A fitted model's guesses for real and hypothetical materials (not first-principles results).

ML-r2SCAN + spin-orbit coupling run on C4H6ClLiO6 (P-1, #2) finished: valence spin splitting coefficient α = 0.000 eV Å
ML-r2SCAN + spin-orbit coupling run on Al1 Nb1 O6 Ra2 (Fm-3m, #225) finished: valence spin splitting coefficient α = 0.000 eV Å
ML-r2SCAN + spin-orbit coupling run on Rb5Te3 (I4/m) finished: valence spin splitting coefficient α = 0.000 eV Å
ML-r2SCAN + spin-orbit coupling run on Ge1 La1 O6 Sb1 (P312, #149) finished: valence spin splitting coefficient α = 0.130 eV Å
ML-r2SCAN + spin-orbit coupling run on SrCaZnSb2 (Cmc21) finished: valence spin splitting coefficient α = 0.441 eV Å
ML-r2SCAN + spin-orbit coupling run on Gd8ScCoI12Br6 (Pmn21) finished: valence spin splitting coefficient α = 0.104 eV Å
ML-r2SCAN + spin-orbit coupling run on C12H32Au2Br8N2O6 (P-1) finished: valence spin splitting coefficient α = 0.000 eV Å
ML-r2SCAN + spin-orbit coupling run on Fr2PoH8C14Br4Cl4 (P21/c) finished: valence spin splitting coefficient α = 0.000 eV Å
ML-r2SCAN + spin-orbit coupling run on K1 O6 Ta1 U1 (Imma, #74) finished: valence spin splitting coefficient α = 0.000 eV Å
ML-r2SCAN + spin-orbit coupling run on Bi2 Hf1 O7 Sn1 (P31m, #157) finished: valence spin splitting coefficient α = 0.135 eV Å
ML-r2SCAN + spin-orbit coupling run on Bi3 Ir1 S6 (P21/m, #11) finished: valence spin splitting coefficient α = 0.000 eV Å
ML-r2SCAN + spin-orbit coupling run on B3 S10 Tl3 (P-1, #2) finished: valence spin splitting coefficient α = 0.000 eV Å